Surrogate-model predictions

1. lutetium titanate (110) [Fd-3m]/cesium hexachloroplatinate (110) [Fm-3m] interface: ML-estimated r2SCAN+rVV10 work of separation 0.4 J/m^2
2. MgCu2(111) [Fd-3m]/silica(101) [P41212] interface: ML-estimated r2SCAN+rVV10 (remark: this method failed a lab check: work of separation) work of separation 2.9 J/m^2
3. I4/mcm Hf2Si(001) on P42/mnm RuO2(110): ML-estimated r2SCAN+rVV10 work of separation 5.7 J/m^2
4. Hf3Ge2(110) [P4/mbm]/pentatitanium trisilicide (10-10) [P63/mcm] interface: ML-estimated r2SCAN+rVV10 work of separation 4 J/m^2
5. HoRh(110) [Pm-3m]/thorium monotelluride (111) [Pm-3m] interface: ML-estimated r2SCAN+rVV10 work of separation 2.4 J/m^2
6. ceria(111) [Fm-3m]/molybdenum disulfide (0001) [P63/mmc] interface: ML-estimated r2SCAN+rVV10 work of separation 0.4 J/m^2
7. PtIn2(110) [Fm-3m]/zinc germanium phosphide (110) [I-42d] interface: ML-estimated r2SCAN+rVV10 (remark: this method failed a lab check: work of separation) work of separation 1.4 J/m^2
8. rubidium chloride (100) [Fm-3m]/potassium zinc fluoride (100) [Pm-3m] interface: ML-estimated r2SCAN+rVV10 work of separation 0.4 J/m^2
9. cobalt aluminide (110) deposited on Ti-terminated lead titanate (100): ML-estimated r2SCAN+rVV10 (remark: this method failed a lab check: a work of adhesion's change between two substrates) work of separation 1.9 J/m^2
10. Pm-3m VRh3(110) on Pnma SrCaSn(100): ML-estimated r2SCAN+rVV10 (remark: this method failed a lab check: work of separation) work of separation 2.7 J/m^2
11. lead(111) deposited on tantalum monoboride (111): ML-estimated r2SCAN+rVV10 (remark: this method has passed no lab check, and failed one on pairs that react) work of separation 1.9 J/m^2
12. Sc3InN(110) [Pm-3m]/molybdenum ditelluride (0001) [P63/mmc] interface: ML-estimated r2SCAN+rVV10 (remark: this method failed a lab check: work of separation) work of separation 1.2 J/m^2
13. LaCuO2(01-12) [R-3m]/bismuth oxychloride (001) [P4/nmm] interface: ML-estimated r2SCAN+rVV10 work of separation 0.5 J/m^2
14. P63/mmc MnAs(10-10) on I4/mcm Fe2B(001): ML-estimated r2SCAN+rVV10 work of separation 2.7 J/m^2
15. MgPd(110) [Pm-3m]/copper indium oxide (01-12) [R-3m] interface: ML-estimated r2SCAN+rVV10 (remark: this method failed a lab check: work of separation) work of separation 1.5 J/m^2
16. Fm-3m Co2MnGa(111) on I4/mmm Pr2O2Te(101): ML-estimated r2SCAN+rVV10 (remark: this method failed a lab check: work of separation) work of separation 1.6 J/m^2